{"compound": "a-Al2O3/crystalline Co3Mo interface", "method": "ML-DFT (r2SCAN)", "remark": "a learned potential made the glass", "work of separation W_sep without relaxation [J/m2]": 1.94}
{"compound": "orthorhombic Ag2 Cr1 Cu1 S8 Sb4", "space_group": "Iba2", "method": "ML-DFT (r2SCAN)", "shear elastic modulus [GPa]": 18.5}
{"compound": "orthorhombic La3TaO7 (001) on top of cubic ScAuSn (110)", "method": "ML-r2SCAN+rVV10 with HSE06 band edges", "valence band offset ΔE_v (positive if lower in ScAuSn) [eV]": -3.93}
{"compound": "a-HfO2/crystalline Pt3Hf interface", "method": "ML-DFT (r2SCAN)", "remark": "a learned potential made the glass", "work of separation W_sep without relaxation [J/m2]": 3.10}
{"compound": "rhombohedral I2 Li2 Pb3(0001) slab", "space_group": "R-3m", "method": "ML-r2SCAN+rVV10", "ionisation energy [eV]": 4.57}
{"compound": "La66Se10Ti24 glass", "method": "ML-r2SCAN with HSE06's shift", "remark": "a learned potential made the glass; this method failed a lab check", "estimated E_g (Tauc) [eV]": 2.26}
{"compound": "Ge2Ru3Rh3", "space_group": "P312", "system": "(0001) surface", "method": "an ML model of the study of adsorption in HSE06+D4 (starting from r2SCAN's structures)", "adsorption energy E_ads of CO calculated using HSE06 with the D4 dispersion correction [eV]": -2.11}
{"compound": "WPt3", "space_group": "P63/mmc", "method": "ML-r2SCAN+rVV10", "estimated band-gap energy [eV]": 0.00}